README: all listed values are machine-learned estimates of what the stated method would give and should not be cited as calculations or measurements. Some random noise has been added.

The surrogate r2SCAN interfacial work of separation (both surfaces relaxed, impurity retained by the one that binds it more strongly) for the Ta(110)/YOF(0001) (rhombohedral oxyfluoride structure) boundary decorated with an amount of C equivalent to 1/2 ML (remark: not checked against measurements) is about 0.5 J/m².
The surrogate r2SCAN value of the relaxed separation work for a layer of Pb(001) on a substrate of N-ended Ti3AlN(001) (antiperovskite structure) with O at 1.09 monolayer coverage sandwiched between them (remark: not checked against measurements) is about 0.08 J/m².
Property: work of separation after relaxation; system: W2C(101) (ζ-Fe2N structure) coated with RuAl(110), with Mg at 1/2 monolayer coverage at the boundary (remark: not checked against measurements); surrogate r2SCAN value: about 2.03 J/m².
For the Fe(110)/CaO(001) (rock salt structure) interface after the addition of 1.3e15 atoms/cm² of C (remark: not checked against measurements), the surrogate r2SCAN relaxed separation work (lower of the values for leaving the impurity on the film or on the substrate) is about 0.5 J/m².
Within the surrogate r2SCAN approximation, the relaxed interfacial work of separation for Co(0001) on CrB-type VB(111) with N at an areal density of 8.6 nm^-2 between them (remark: not checked against measurements) takes the value 3.6 J/m².
Applied to the interface between Os(0001) and ZrO2-ended cubic perovskite-type BaZrO3(001) containing 12.3 atoms of N per square nanometre (remark: this method failed a lab check: a work of adhesion's change between two substrates), surrogate r2SCAN+rVV10 gives the work of adhesion (energy per area to part the interface into relaxed surfaces, leaving the impurity where the energy is lower) as 0.4 J/m².
Entry for an interface holding 0.83 ML of B between Ba(110) and Zr-ended aluminium diboride-type ZrB2(0001) (remark: not checked against measurements): surrogate r2SCAN relaxed separation work = 2.1 J/m2.
As for NiAl(110)/N-ended Ta2N(-12-11) (ε-Fe2N structure) with F impurities at 1.4e15 cm⁻² between film and substrate (remark: this method has passed no lab check, and failed one on pairs that react), the relaxed work of separation (cost per unit area of detaching the film, with the impurity on the more favourable face) with surrogate r2SCAN+rVV10 comes out at 0.8 J/m2.
At the surrogate r2SCAN+rVV10 level, the relaxed separation work for the Sc(0001)-on-Ta-ended CuAl2-type Ta2B(001) interface carrying a sheet density of 8.5e14 Cl atoms per cm² (remark: this method has passed no lab check, and failed one on pairs that react) is 0.6 J/m2.
Turning to the Pd(111)/MoO2(-101) (tugarinovite structure) stack with Cl impurities at 1.2e15 cm⁻² between the layers (remark: not checked against measurements), the surrogate r2SCAN work of adhesion (energy per area to part the interface into relaxed surfaces, leaving the impurity where the energy is lower) amounts to 0.8 J/m2.
The surrogate r2SCAN+rVV10 value of the impurity-modified work of separation for Ca(001) deposited over O at a coverage of 2.17 ML on Hf-ended aluminium diboride-type HfB2(0001) (remark: this method has passed no lab check, and failed one on pairs that react) is 2.18 J/m2.
In surrogate r2SCAN, the relaxed separation energy per unit area associated with an interface holding H at a coverage of 0.62 ML between CuZn(110) and baddeleyite-type HfO2(111) (remark: not checked against measurements) is 0.57 J/m².
